Neither calculated nor measured, every value below is a machine-learned model's estimate of what the named method would find. Some random noise has been added.

We consider Te on the Si sublattice located at the SiGe(100)/NbIr (relaxed from COD 2310164) boundary (remark: an idealized interface), for which the ML-estimated r²SCAN segregation energy per atom (most stable interface position minus a position inside the semiconductor) is -1.8 eV.
In the ML-estimated r²SCAN description of the W_i defect sitting between the ZrVSi (relaxed from COD 9008332) film and the Si(100) surface (remark: an idealized interface), the segregation energy (final minus initial energy as the dopant leaves the semiconductor interior for the best interface site) is about -2.3 eV.
Estimated best-site segregation energy for an extra Al atom between lattice sites placed at the ZrIr2 (relaxed from COD 1522490)-on-SiGe(100) interface (remark: an idealized interface) (ML-estimated r²SCAN): -3.6 eV.
In the case of C substituting for Si at the buried interface of a-Si0.9Ge0.1O2-covered Si(100) (remark: an idealized interface; a learned potential made the glass), the segregation energy per atom (most stable interface position minus a position inside the semiconductor) from ML-estimated r²SCAN is about -1.2 eV.
In the case of an interface between Sc3Si5 and Si(100) containing Bi occupying one Si site (remark: an idealized interface), the bulk-to-interface transfer energy (dopant energy at the best interface site minus that in the semiconductor) from ML-estimated r²SCAN is -1.9 eV.
ML-estimated r²SCAN best-site segregation energy (interface minus semiconductor interior) for Li on Si(100) with a substitutional B atom at the interface (remark: an idealized interface): -1.3 eV.
In ML-estimated r²SCAN, the segregation energy (final minus initial energy as the dopant leaves the semiconductor interior for the best interface site) associated with an interface between ErSi and Si(110) containing In occupying one Si site (remark: an idealized interface) is -0.5 eV.
Within the ML-estimated r²SCAN approximation, the segregation energy for a single C atom replacing Si at the interface that Si(110) forms with RuO2 (rutile type) (remark: an idealized interface) takes the value -0.39 eV.
Result for the Se_Si substitutional defect at an interface site in the HfGe/SiGe(100) stack (remark: an idealized interface), ML-estimated r²SCAN level, energy of segregation (dopant at the optimal interface site minus dopant in the semiconductor): -2.64 eV.
For substitutional Sb on the Si site at the plane of contact between ZrSi and Si(110) (remark: an idealized interface), the bulk-to-interface transfer energy (dopant energy at the best interface site minus that in the semiconductor) expected from ML-estimated r²SCAN is about -0.2 eV.
Result for interstitial S at an interface site in the a-Zr0.6Tm0.4O1.54N0.17/Si(100) stack (remark: an idealized interface; a learned potential made the glass), ML-estimated r²SCAN level, best-site segregation energy: about -2.1 eV.
The table lists the ML-estimated r²SCAN bulk-to-interface segregation energy for an extra W atom between lattice sites at the interface of Si(100) with an overlayer of a-Hf0.6Mg0.4O1.6 (remark: an idealized interface; a learned potential made the glass) as -0.2 eV.
Property: segregation energy (dopant energy at the best interface site minus that inside the semiconductor); system: an extra Cu atom between lattice sites in the interfacial region of Y5Sn3/Si(100) (remark: an idealized interface); ML-estimated r²SCAN value: about -1.16 eV.
In the case of an interstitial Cu atom at the plane of contact between a-Ho2Si2O7 and Si(100) (remark: an idealized interface; a learned potential made the glass), the energy of segregation (dopant at the optimal interface site minus dopant in the semiconductor) from ML-estimated r²SCAN is -1.2 eV.
The ML-estimated r²SCAN data give the solute segregation energy (energy with the dopant at its preferred interface site less that with it in the semiconductor) for Zn on a host lattice site placed at the Ca5Ge3-on-SiGe(110) interface (remark: an idealized interface) as -1.6 eV.
Modelling one Be atom in place of a host Si atom at the interface of a-Al2Hf2O7 on Si(100) (remark: an idealized interface; a learned potential made the glass) with ML-estimated r²SCAN, one finds that the interface segregation energy (referenced to the dopant inside the semiconductor, negative if the best interface site attracts it) is -1.88 eV.
